Surrogate-model predictions

SrRuO₃(010) deposited on ZnTe(100); ML-predicted r2SCAN+rVV10 (remark: this method failed a lab check: work of separation); W_sep: 0.92 J m⁻²
TiAl₃(101) deposited on B(11-20); ML-predicted r2SCAN+rVV10 (remark: this method failed a lab check: work of separation); W_sep: 3.54 J m⁻²
CrSb(10-10) deposited on Ti₂GaC(0001); ML-predicted r2SCAN+rVV10; W_sep: 3.11 J m⁻²
ZnSb(100) deposited on KMgF₃(100); ML-predicted r2SCAN+rVV10; W_sep: 0.21 J m⁻²
PaIr₃(111) deposited on Ag₂SO₄(001); ML-predicted r2SCAN+rVV10 (remark: this method failed a lab check: work of separation); W_sep: 2.24 J m⁻²
Ti₅Si₃(10-10) deposited on RbTmO₂(10-14); ML-predicted r2SCAN+rVV10 (remark: this method failed a lab check: work of separation); W_sep: 1.86 J m⁻²
CuPd(110) on TiO₂(101) (rutile structure); ML-predicted r2SCAN+rVV10 (remark: this method failed a lab check: a work of adhesion's change between two substrates); W_sep: 1.13 J m⁻²
P4/mmm MnIr(112) on Fd-3m La2Zr2O7(110); ML-predicted r2SCAN+rVV10 (remark: this method failed a lab check: work of separation); W_sep: 1.27 J m⁻²
TaON(11-1) deposited on SrSe(100); ML-predicted r2SCAN+rVV10; W_sep: 0.62 J m⁻²
Ag₂BaGeS₄(110) deposited on As₂Te₃(100); ML-predicted r2SCAN+rVV10; W_sep: 0.45 J m⁻²
Nb(110) deposited on YIr₂(100); ML-predicted r2SCAN+rVV10; W_sep: 4.33 J m⁻²
ZrTe₃(10-1) deposited on GaAs(110); ML-predicted r2SCAN+rVV10 (remark: this method failed a lab check: work of separation); W_sep: 0.71 J m⁻²